Estimates for ideal, clean interfaces

Formula & Method & Ideal work of separation [J m⁻²] \\
\hline
P-3m1 AgScSe2(10-14) on Fm-3m MgSe(100) & ML-predicted r2SCAN+rVV10 & 0.67 \\
I4/mmm CsAuCl3(112) on Fd-3m La2Hf2O7(110) & ML-predicted r2SCAN+rVV10 & 0.36 \\
F-43m ZnTe(110)/R-3m CaCN2(01-12) stack & ML-predicted r2SCAN+rVV10 & 0.33 \\
R-3c GaF3(01-12)/C2/c LiTa3O8(110) stack & ML-predicted r2SCAN+rVV10 & 0.78 \\